Machine-learning estimates, not calculations

We ran surrogate HSE06 on a nearest-neighbor pair of a Cu_i interstitial and a Zr atom occupying a Hf site in HfO2 in Pca21 (remark: shallow levels aren't counted) and found that its -2/-3 level, VBM-referenced is 5.91 eV. When Ge substituting for Al paired with S on the O site in α-Al2O3 in R-3c is calculated with ML-HSE06 (remark: shallow levels aren't counted), the +3/+1 ionization level above the VBM is 1.04 eV. We ran ML-HSE06 on a nearest-neighbor pair of a zirconium vacancy and a Sn_Zr substitution in monoclinic ZrO2 (remark: shallow levels aren't counted) and found that its ε(-4/-6) − E_V is 4.75 eV. We ran estimated HSE06 on a single Sr atom replacing Si with B substituting for Si as its nearest neighbour in alpha-quartz SiO2 in P3221 (remark: shallow levels aren't counted) and found that its energy of the +1/0 transition above the valence band top is 1.17 eV. When the B_C-Mg_Si pair in 4H-SiC in P63mc is calculated with estimated HSE06 (remark: shallow levels aren't counted), the transition level above valence band (+2/+1) is 0.11 eV.